# A fitted model's guesses for real and hypothetical materials

Calculations on P63mc BeO(10-10) on Fm-3m PbSe(110) with ML-r2SCAN+rVV10 (remark: this method failed a lab check) yield a work of separation of 0.49 J/m^2.
With ML-r2SCAN+rVV10, we obtain for bilayer SbNiTe$_{3}$ (remark: this method failed a lab check) a work of separation of 0.446 J/m^2.
With ML-r2SCAN, we obtain for Ca$_{3}$Mg$_{2}$Cu$_{2}$As$_{4}$ in P$\bar{3}$m1 a direction-averaged coefficient of linear thermal expansion (CLTE) at 300 K of 14.4 10⁻⁶/K.
With ML-r2SCAN+rVV10, we obtain for MnAlInAgTe$_{4}$ in Cmc2$_{1}$ a formation energy of -0.36 eV atom⁻¹.
Calculations on Gd16Bi15SbO48 in R3 with ML-r2SCAN yield a bulk modulus B of 68 GPa.
Calculations on Ho$_{2}$Pd$_{4}$Ga$_{5}$ in Fmmm with ML-r2SCAN yield an intraband plasma frequency of 3.83 eV.
Calculations on the (10-1) surface of Ba2In2O5 in C2/m with ML-r2SCAN yield a surface energy per unit area of 0.67 J/m^2.
Calculations on amorphous W60Lu40 oxide with ML-r2SCAN+rVV10 (remark: a learned potential made the glass) yield a mass density ρ$_{m}$ of 6.77 g/cm3.
Calculations on IrZn2Sb in Pmn21 with ML-r2SCAN+rVV10 yield a predicted band-gap energy of 0.00 eV.
Calculations on a-P-Te-Sb (32 at.% Te and 16 at.% Sb, balance P) with ML-r2SCAN+rVV10 (remark: a learned potential made the glass) yield a mass density ρ$_{m}$ of 4.68 g/cm3.
With ML-r2SCAN+rVV10 with HSE06 band edges, we obtain for orthorhombic Zn$_{2}$SnO$_{4}$(100) [spinel (110)] grown on cubic RuTe$_{2}$(110) an E$_{v}$(Zn$_{2}$SnO$_{4}$) - E$_{v}$(RuTe$_{2}$) of -1.49 eV.
Calculations on AlPd$_{4}$Zn$_{8}$ in I4/mmm with ML-r2SCAN yield an intraband plasma frequency of 6.01 eV.
Calculations on Co-Ge-Nb-Ta metallic glass (14 at.% Ge, 14 at.% Nb and 7 at.% Ta, balance Co) with ML-r2SCAN (remark: a learned potential made the glass) yield a mass density ρ$_{m}$ of 9.66 g/cm3.
With ML-r2SCAN+rVV10 with HSE06 band edges, we obtain for rhombohedral RbDyO$_{2}$(0001) grown on cubic Si(111), coincidence cell 3 (remark: 4f levels left out) an E$_{v}$(RbDyO$_{2}$) - E$_{v}$(Si) of -0.27 eV.
Calculations on a-Te-Se-Si-As (32 at.% Se, 19 at.% Si and 14 at.% As, balance Te) with an ML model of a learned potential yield a ρ$_{mass}$ of 4.16 g/cm3.
With ML-PBEsol, we obtain for AgBiOSe in Pca2$_{1}$ a shear modulus G of 23.0 GPa.